Mg2Fe3Ni12Ge11 (space group P-4m2), (114) surface; an ML model of the study of adsorption in HSE06 (starting from r²SCAN's structures); DFT-HSE06 adsorption energy of atomic nitrogen: 0.07 eV
hexagonal Zr2Be2Cl (10-10) (space group P6_3/mmc); ML-RPBE; adsorption energy of atomic nitrogen at the GGA-RPBE level: -2.25 eV
tetragonal Ni3Cu2Al5 (101) (space group P4/mmm); ML-RPBE; adsorption energy of atomic nitrogen at the GGA-RPBE level: -0.02 eV
rhombohedral HfWC2 (10-17) (space group R-3m); ML-RPBE; adsorption energy of atomic sulfur at the GGA-RPBE level: -1.74 eV
tetragonal Gd4Si2O7Se3 (112) (space group I4_1/amd); an ML model of the study of adsorption in HSE06 (starting from r²SCAN's structures); DFT-HSE06 adsorption energy of atomic fluorine: -0.88 eV
Ba3Ag9Zn2 (space group Immm), (121) surface; an ML model of the study of adsorption in HSE06+D4 (starting from r²SCAN+D4's structures); H adsorption energy (HSE06+D4): -0.19 eV
cubic In4Bi3P (110) (space group P-43m); ML-RPBE; CO adsorption energy (RPBE): -0.13 eV
Mg2TiB4 (space group R-3m), (11-20) surface; ML-r2SCAN; OOH adsorption energy (r2SCAN): 1.58 eV
orthorhombic Sr4Ga9Sn9Ir6 (031) (space group Imm2); an ML model of the study of adsorption in HSE06 (starting from r²SCAN's structures); DFT-HSE06 adsorption energy of atomic fluorine: -1.38 eV
hexagonal TaB2 (0001) (space group P6/mmm); ML-RPBE; CH3 adsorption energy (RPBE): -0.05 eV
orthorhombic HfTe2SiC (112) (space group Cmcm); an ML model of the study of adsorption in HSE06 (starting from r²SCAN+rVV10's structures); ΔE_ads(CO) at the HSE06 level: -0.72 eV
orthorhombic AlSi3 (013) (space group Imma); ML-r2SCAN; adsorption energy E_ads of H at the r2SCAN level: -0.63 eV
tetragonal Ga3Sn2Mo2W3 (111) (space group P4/nmm); ML-BEEF-vdW, on RPBE's structures; adsorption energy ΔE_ads of OOH calculated with the BEEF-vdW functional: 2.63 eV
hexagonal Ti2Ru3Si (10-10) (space group P6_3/mmc); ML-RPBE; adsorption energy of atomic carbon at the GGA-RPBE level: 1.32 eV
cubic Mg3Ni2Si (331) (space group Fd-3m); ML-RPBE; CO adsorption energy (RPBE): -1.43 eV
rhombohedral As2Te2Se (0001) (space group R-3m); an ML model of the study of adsorption in HSE06 (starting from r²SCAN+rVV10's structures); DFT-HSE06 adsorption energy of atomic hydrogen: 1.17 eV